Please note that all values here are machine-learned estimates of the indicated method's results, not actual calculations or measurements. Some random noise has been added.

For the Sb(0001)-on-Al2O3(0001) (corundum structure) interface carrying an amount of Cl equivalent to 0.56 ML (remark: this method failed a lab check: a work of adhesion's change between two substrates), surrogate r2SCAN+rVV10 gives the relaxed work of adhesion as 0.7 J/m2.
Method: surrogate r2SCAN; property: work of separation (relaxed separated slabs minus the joined interface, per unit area, with the impurity on its preferred side); structure: N-ended Ti3AlN(001) (antiperovskite structure) coated with Cr(110), with Mg at 12.9 atoms per nm² at the boundary (remark: not checked against measurements); value: 2.1 J/m².
Our surrogate r2SCAN+rVV10 estimate of the impurity-modified work of separation for Ir(001) on bixbyite-type Y2O3(110) with Cl at 1.10 monolayer coverage between them (remark: this method failed a lab check: a work of adhesion's change between two substrates) is 1.2 J/m².
Surrogate r2SCAN predicts the segregation energy (energy change on moving the dopant from inside the semiconductor to its most stable interface site) for a substitutional Zn atom located at the Si(110)/Pt2Si boundary (remark: an idealized interface) to be about -1.5 eV.
For the Si_Ga substitutional defect adjacent to interstitial vanadium in Ga2O3, the surrogate HSE06 pair binding strength (energy by which the neutral pair lies below its separate neutral constituents) is about -0.7 eV.
Going by surrogate HSE06, the binding energy (separated minus paired, all defects neutral) for an extra Ag atom between lattice sites in the first coordination shell of the Zr-on-Ge substitution in SiGe should be 2.4 eV.
For the Ti2Pd3/Si(001) interface with interstitial Ag (remark: an idealized interface), the surrogate r2SCAN segregation energy per atom (most stable interface position minus a position inside the semiconductor) is -2.51 eV.
The value we adopt for the surrogate HSE06 defect binding energy (pair and separate parts all uncharged, positive means bound) of Sb on the O sublattice and the As-on-O substitution in adjacent positions in the zircon, ZrSiO4 lattice is 1.84 eV.
For the film-substrate work of separation (including relaxation, with the impurity remaining on the surface where it is more stable) of Au(001) deposited over 5.2e14 atoms/cm² of O on α-MoB-type WB(112) (remark: this method has passed no lab check, and failed one on pairs that react), surrogate r2SCAN+rVV10 yields 1.0 J/m².
For Y on the In sublattice as a nearest neighbour of S occupying one P site in zinc-blende InP, surrogate HSE06 gives the binding energy (drop in energy from two distant neutral defects to one neutral pair) as 0.85 eV.
This section concerns P at a site normally held by O directly beside the Cl-on-O substitution in ZrO2 (P21/c), whose neutral binding energy (referenced to the two isolated neutral defects, positive if pairing is favoured) in surrogate HSE06 is about 2.7 eV.
